Task: estimate the ML-r2SCAN with HSE06 band edges result for O_{F} in lithium hexafluoroarsenate [#148] (growth conditions giving the lowest defect formation energy) (remark: further charges may be stable).
Answer: defect formation energy at mid-gap 1.98 eV

Task: estimate the ML-r2SCAN+rVV10 with HSE06 band edges result for O on Te's site in LiNaTe [Pnma] (in the growth that favours it most) (remark: further charges may be stable).
Answer: defect formation energy at mid-gap 1.81 eV

Q: What does an ML model of the study of a defect (r2SCAN, against HSE06's band edges, with one trapped carrier's self-interaction removed) give for B_{i} in alumotantite (aluminum tantalate) (remark: further charges may be stable)?
A: The defect formation energy at mid-gap under the most favorable growth conditions is -1.60 eV.

Task: estimate the ML model of the study of a defect (r2SCAN+rVV10, against HSE06's band edges) result for Ge_{Sb} in SbS2 [#12] (remark: further charges may be stable).
Answer: defect formation energy at mid-gap under the most favorable growth conditions 0.50 eV

Task: estimate the ML-r2SCAN with HSE06 band edges result for Sn on Tl's site in Tl2Cu2SnTe4 [Fmm2] (in the growth that favours it most) (remark: further charges may be stable).
Answer: defect formation energy at mid-gap 0.50 eV

Q: What does ML-r2SCAN with HSE06 band edges give for La_{Ca} in Ca2(Se2O5)(SeO3) [#2] (growth conditions giving the lowest defect formation energy) (remark: further charges may be stable)?
A: The defect formation energy at mid-gap is 0.58 eV.

Task: estimate the ML-r2SCAN+rVV10 with HSE06 band edges result for vanadium at the Se position in Ba4AlBiSe7 [#186] (growth conditions giving the lowest defect formation energy) (remark: further charges may be stable).
Answer: defect formation energy at mid-gap 3.51 eV

Task: estimate the ML-r2SCAN+rVV10 with HSE06 band edges result for V_{P} in BeInPS [#160] (growth conditions giving the lowest defect formation energy) (remark: further charges may be stable).
Answer: defect formation energy at mid-gap 1.45 eV

Q: What does ML-r2SCAN with HSE06 band edges give for V_{Ba} in Ba2BiAsO6 [#12] (growth conditions giving the lowest defect formation energy) (remark: further charges may be stable)?
A: The defect formation energy at mid-gap is 0.02 eV.

Task: estimate the ML-r2SCAN with HSE06 band edges result for Al_{Zn} in BaZn2As2 [#62] (growth conditions giving the lowest defect formation energy) (remark: further charges may be stable).
Answer: defect formation energy at mid-gap 0.28 eV

Q: What does ML-r2SCAN+rVV10 with HSE06 band edges give for Se_{S} in Ag2Ga2SeS3 [#5] (growth conditions giving the lowest defect formation energy) (remark: further charges may be stable)?
A: The defect formation energy at mid-gap is -0.02 eV.

Q: What does an ML model of the study of a defect (r2SCAN+rVV10, against HSE06's band edges) give for interstitial Fe in Sb16Se21S3 [P-1] (remark: further charges may be stable)?
A: The defect formation energy at mid-gap under the most favorable growth conditions is 1.17 eV.

Task: estimate the ML model of the study of a defect (r2SCAN, against HSE06's band edges) result for H_{i} in Sr3Ga2O6 [#139] (remark: further charges may be stable).
Answer: defect formation energy at mid-gap under the most favorable growth conditions 0.47 eV

Q: What does ML-r2SCAN with HSE06 band edges give for Nb_{Si} in CaGeSiO5 [#2] (growth conditions giving the lowest defect formation energy) (remark: further charges may be stable)?
A: The defect formation energy at mid-gap is 0.96 eV.

Task: estimate the ML-r2SCAN with HSE06 band edges result for As on P's site in In2AsP [P-4m2] (in the growth that favours it most) (remark: further charges may be stable).
Answer: defect formation energy at mid-gap -0.04 eV

Task: estimate the ML-r2SCAN+rVV10 with HSE06 band edges result for V_{Se} in Mg3HgSe4 [#215] (growth conditions giving the lowest defect formation energy) (remark: further charges may be stable).
Answer: defect formation energy at mid-gap 2.27 eV

Task: estimate the ML-r2SCAN with HSE06 band edges result for vanadium at the Zn position in Y2ZnS4 [#62] (growth conditions giving the lowest defect formation energy) (remark: further charges may be stable).
Answer: defect formation energy at mid-gap 0.61 eV

Q: What does ML-r2SCAN+rVV10 with HSE06 band edges give for V_{Se} in Ag2CdGeSe3S [#8] (growth conditions giving the lowest defect formation energy) (remark: further charges may be stable)?
A: The defect formation energy at mid-gap is 1.60 eV.

Task: estimate the ML-r2SCAN with HSE06 band edges result for Si vacancy in SeSnSi2O7 [C2] (in the growth that favours it most) (remark: further charges may be stable).
Answer: defect formation energy at mid-gap 2.97 eV

Q: What does ML-r2SCAN with HSE06 band edges give for Cl_{O} in Ga2O(KO4) [#2] (growth conditions giving the lowest defect formation energy) (remark: further charges may be stable)?
A: The defect formation energy at mid-gap is 1.75 eV.

Q: What does ML-r2SCAN with HSE06 band edges give for Sb on Cu's site in Cu3SbTe3 [Pnma] (in the growth that favours it most) (remark: further charges may be stable)?
A: The defect formation energy at mid-gap is 1.65 eV.

Task: estimate the ML-r2SCAN with HSE06 band edges result for Se_{i} in MgZnSe2 [#122] (growth conditions giving the lowest defect formation energy) (remark: further charges may be stable).
Answer: defect formation energy at mid-gap 1.71 eV

Task: estimate the ML-r2SCAN+rVV10 with HSE06 band edges result for N on Sb's site in CdAlSbTe [R3m] (in the growth that favours it most) (remark: further charges may be stable).
Answer: defect formation energy at mid-gap 3.13 eV

Task: estimate the ML-r2SCAN+rVV10 with HSE06 band edges result for Si_{P} in AgIn2PSe2 [#119] (growth conditions giving the lowest defect formation energy) (remark: further charges may be stable).
Answer: defect formation energy at mid-gap 1.31 eV